Regarding La$_2$Sr$_3$O$_6$, its ML-estimated high-frequency dielectric constant is 4.0.